Task: estimate the ML-r2SCAN result for a neutral La vacancy defect (VLa) in Re₃Zn₂Mn₂LaGe₆ (I4/mmm) (La-rich conditions).
Answer: formation energy E_f 3.9 eV

Task: estimate the ML-r²SCAN+rVV10 result for MoGa₂Se₃Br₃ (P-1).
Answer: effective mass of holes 5 m_e